Approximate values: calculated results with some random noise added.

With approximate r2SCAN, the ΔEm for migration in the (1 0 0) plane for Cl migration by the vacancy mechanism in ZrO2 (P21/c, monoclinic, on O's site, paired with a vacancy of O, charge +1) (remark: At the highest saddle the closed shell isn't the lowest electronic state) is 2.1 eV.
Method: approximate r2SCAN+rVV10 with HSE06 band edges; property: conduction band offset (film relative to the substrate); structure: the cubic GeTe(100)/In4Se3(010) heterointerface; value: 0.04 eV.
In the approximate HSE06 description of a substitutional Si impurity (Al or Ga site) at the Al0.25Ga0.75As/GaAs(001) interface (1.56×10¹⁴ atoms/cm²), the energy change on moving the impurity from the main interface site to the Ga site in the bulk of GaAs is 0.0 eV.
Going by approximate HSE06, the pairing energy (neutral defects, positive = bound) for Ge on Si's site next to Hf on Si's site in alpha-quartz SiO2 (P3221) should be about 0.1 eV.
